Machine-learning estimates for possibly hypothetical materials (not first-principles results):

[ML-r²SCAN+rVV10 with HSE06 band edges] Cd (0001)/1L-ZrSe2 contact (remark: this method failed a lab check): electron Schottky barrier = 0.2 eV